Estimates, from a fitted model

For each compound: ML-estimated bandgap [electron volts]; ML-estimated enthalpy of formation ΔH_f [eV atom⁻¹]; ML-estimated thermal conductivity κ [W/(m K)]; ML-estimated Young's modulus [GPa]
SbGd(PS3)2 2.23 -0.85 1.2 40
Cc Te2As2O9 3.91 -1.29 2.8 79
PdSe1.7Te0.3 0.57 -0.28 2.3 57
InSb0.7P0.3 0.29 -0.20 5.2 62
TlAgS2 1.31 -0.19 1.1 37
MgRh1.7Pd0.3O4 1.79 -1.55 10 150
Mn0.15Fe0.85O 1.77 -1.54 3.7 140
Tl2W2Pb0.8Ba0.2O8 3.35 -1.86 0.9 47
Mo2PbO6 1.74 -1.84 4.5 110
Bi3Pb10Br3O13 2.54 -1.19 1.0 41
Y0.1Al0.9N 5.06 -1.63 6.5 250
BaSrNiO3 2.03 -2.42 1.9 120
K4ZrGe3O10 5.04 -2.38 1.9 78
I-4 Ga0.4Bi1.6HgS4 1.46 -0.37 0.52 47
InSb0.89As0.11 0.14 -0.16 6.0 56
P21/c CsBi0.25La0.75S2 2.29 -1.79 0.54 42
K4SrAs2 1.05 -0.65 1.0 23
Nb2S4SnSr 0.75 -1.38 7.6 100
K2NbHS2O6 3.50 -1.91 1.4 46
Na2Os0.9Re0.1O4 0.90 -1.59 2.5 68
NaLa(TeO3)2 3.87 -2.03 1.3 62
Ge0.45Sn0.55O2 3.96 -1.97 39 290
Cs2Ga3S3NO5 3.70 -1.53 1.2 45
Li2Ta2Zn3Se9 2.37 -0.93 2.0 37